Note: every value here is a machine-learned estimate of the named method's result; none was calculated or measured. Some random noise has been added.

System: the (Niᵢ + C_Zn) complex in zinc blende ZnSe (F4̄3m); functional: ML-HSE; binding energy of the complex (energy released on pairing) for neutral defects: 2.71 eV.
For reference, the ML-HSE interstitial detachment energy (cost of moving the added interstitial far from the cluster, all species neutral) for the defect in Si-I made by adding an interstitial aluminum atom to a complex of one vacancy and two Ge on adjoining lattice sites is about 6.1 eV.
ML-HSE puts the binding energy (positive if they attract) (between neutral defects) for the C-Cl pair (C_Si–Cl_i) in diamond cubic Si (Fd-3m, #227) at -0.3 eV.
The short answer is that the ML-HSE trapping energy (energy released when the neutral cluster binds one more neutral interstitial) for one titanium atom in an interstitial position added to the dopant-decorated vacancy GeV in diamond cubic Si (#227) is about 3.0 eV.
In this work, the Eb for neutral defects (isolated defects minus complex) for interstitial molybdenum adjacent to tantalum replacing germanium (Mo_i–Ta_Ge) in α-quartz germania (P3_121) at the ML-HSE level is about -0.33 eV.
